Machine-learning estimates, not calculations

At the surrogate r2SCAN+rVV10 level, orthorhombic SrRuO3(010)/cubic Yb(110) shows a work of interfacial separation of 4.4 J/m^2.

At the surrogate r2SCAN+rVV10 level, Al(001) on Sr-ended SrZrO3(101) (orthorhombic perovskite structure) (remark: this method failed a lab check: a work of adhesion's change between two substrates) shows a work of separation (WoS) of 1.1 J/m^2.